Machine-learning estimates, not calculations

surrogate HSE06 gives a complex of Li in place of one Ga atom and a Co atom at an interstitial site in wurtzite GaN a binding energy (positive if they attract) (Fermi level at the valence band's top) of 2.69 eV.

surrogate r2SCAN predicts that Co in interstitial configuration [+1] in Al2O3 [C2/m] (θ-phase) has a migration energy of 0.29 eV.

ML-r2SCAN gives the Br_N-V_N pair carrying total charge +3 in Si3N4 (β-phase) a diffusion barrier of 4.97 eV.

surrogate HSE06 predicts that an Al_Zn substitution next to substitutional B on the Zn sublattice in wurtzite ZnO has a binding energy of the complex formed via Al_Zn(+1) + B_Zn(+1) → Al_Zn–B_Zn(+2) of -0.49 eV.

ML-predicted HSE06 gives Sc in place of one Al atom paired with a Li atom at an interstitial site in wurtzite AlN a neutral-state association energy of 0.4 eV.

ML-predicted HSE06 predicts that the nearest-neighbour configuration of a single Na atom replacing C and a single C interstitial in C [Fd-3m] (remark: shallow levels aren't counted) has a 0/-1 ionization level above the VBM of 2.74 eV.

ML-estimated HSE06 gives the K interstitial next to one O atom in an interstitial position in α-quartz SiO2 a complex binding energy with E_F at the conduction band's bottom of 0.6 eV.

estimated HSE06 predicts that Ta replacing a Hf atom beside a Sc atom occupying a Hf site in monoclinic HfO2 (remark: shallow levels aren't counted) has a +1/0 charge-state transition energy above the VBM of 0.34 eV.

ML-estimated HSE06 gives a complex of C replacing an O atom and Zn in place of one La atom in rhombohedral LaAlO3 a E_B (neutral) of 3.41 eV.

ML-estimated r2SCAN predicts that N(Si) diffusing via V(Si) in the +1 charge state in SiC [F-43m] (3C) has an activation energy for migration of 6.72 eV.

ML-predicted HSE06 gives a nearest-neighbor pair of Sn in place of one Ge atom and Hf substituting for Ge in quartz-type GeO2 a binding energy, neutral complex from neutral partners of -0.07 eV.

surrogate HSE06 predicts that substitutional phosphorus on the silicon sublattice next to a sodium interstitial in diamond cubic Si (remark: shallow levels aren't counted) has a ε(+2/0) − E_V of 0.84 eV.

ML-predicted HSE06 predicts that the B_W-B_W complex in 2H-WS2 [P63/mmc] (remark: shallow levels aren't counted) has a transition level above valence band (0/-1) of 0.42 eV.

ML-predicted HSE06 gives substitutional Zn on the Sn site paired with Si occupying one Sn site at nearest-neighbour distance in alpha-SnO [P4/nmm] a neutral-state association energy of 0.18 eV.

ML-predicted HSE06 gives the F_P-V_P complex in zinc-blende GaP [F-43m] a binding energy (positive if they attract) (F_P(-2) + v_P(-1) → F_P–v_P(-3)) of 0.75 eV.

ML-predicted HSE06 predicts that the La-on-Ga substitution immediately neighbouring a single La atom replacing Ga in GaSb-I has a neutral-state association energy of -0.06 eV.